Values estimated by a neural network (not calculations)

compound & theory & remark & energy of formation [eV/atom] \\
\hline
amorphous Ga30Sb13Se57 & ML-r2SCAN+rVV10 & a learned potential made the glass & -0.48 \\
amorphous Ag12Ge10Se12Te66 & ML-r2SCAN+rVV10 & a learned potential made the glass & 0.06 \\
amorphous Fe50Co39B8Hf3 & ML-DFT-r2SCAN & a learned potential made the glass & 0.04 \\
amorphous SnO2-In2O3-Ga2O3-Al2O3 (22 mol% In2O3, 9.9 mol% Ga2O3 and 9.9 mol% Al2O3, balance SnO2) & ML-r2SCAN+rVV10 & a learned potential made the glass & -1.98 \\
amorphous Ti0.67Si0.33OxNy (N/(N+O) = 0.16) & ML-r2SCAN+rVV10 & a learned potential made the glass & -2.87 \\
amorphous BaO-TiO2 (31 mol% TiO2, balance BaO) & ML-r2SCAN+rVV10 & a learned potential made the glass & -3.22 \\
amorphous S13Sb17Se36Te34 & ML-r2SCAN+rVV10 & a learned potential made the glass & 0.00 \\
amorphous B14C6Fe70Ni10 & ML-DFT-r2SCAN & a learned potential made the glass & 0.09 \\
amorphous Si0.63N0.18H0.11C0.08 (2.000 g/cc) & ML-r2SCAN+rVV10 & a learned potential made the glass & -0.06 \\
amorphous Co73P13Ta14 & ML-DFT-r2SCAN & a learned potential made the glass & -0.09 \\
amorphous Ga15Ge22Se27Te36 & ML-r2SCAN+rVV10 & a learned potential made the glass & -0.20 \\
amorphous B2O3/Li2O-doped SiO2 (13.2 mol% B2O3 and 6.6 mol% Li2O) & ML-r2SCAN+rVV10 & a learned potential made the glass & -2.85 \\
amorphous SiO2-ZnO-TiO2-Al2O3 (32.5 mol% ZnO, 19.9 mol% TiO2 and 4.7 mol% Al2O3, balance SiO2) & ML-r2SCAN+rVV10 & a learned potential made the glass & -2.71 \\
amorphous Si0.61B0.2H0.13N0.06 (2.099 g/cc) & ML-r2SCAN+rVV10 & a learned potential made the glass & 0.15 \\
amorphous Ta59Te41 oxide & ML-r2SCAN+rVV10 & a learned potential made the glass & -2.30 \\
amorphous Sb55Al45 oxide & ML-r2SCAN+rVV10 & a learned potential made the glass & -2.15 \\
amorphous Si0.72Ta0.15B0.13OxNy (N/(N+O) = 0.64) & ML-r2SCAN+rVV10 & a learned potential made the glass & -1.66 \\
amorphous N20O9Si71 (2.291 g/cc) & ML-r2SCAN+rVV10 & a learned potential made the glass & -0.52 \\
amorphous Te0.67Ti0.33OxNy (N/(N+O) = 0.09) & ML-r2SCAN+rVV10 & a learned potential made the glass & -1.73 \\
amorphous Al2O3-MgO-SiO2-K2O (35.7 mol% Al2O3, 16.8 mol% SiO2 and 4.2 mol% K2O, balance MgO) & ML-r2SCAN+rVV10 & a learned potential made the glass & -3.08 \\
amorphous B2O3-ZnO-MgO (27.5 mol% ZnO and 19.8 mol% MgO, balance B2O3) & ML-r2SCAN+rVV10 & a learned potential made the glass & -2.44 \\
amorphous B14Fe72Ta14 & ML-DFT-r2SCAN & a learned potential made the glass & 0.06 \\
amorphous B11Co80Si9 & ML-DFT-r2SCAN & a learned potential made the glass & 0.01 \\
amorphous WO3-Al2O3-ZnO-In2O3 (17 mol% Al2O3, 9.7 mol% ZnO and 4.2 mol% In2O3, balance WO3) & ML-r2SCAN+rVV10 & a learned potential made the glass & -2.40 \\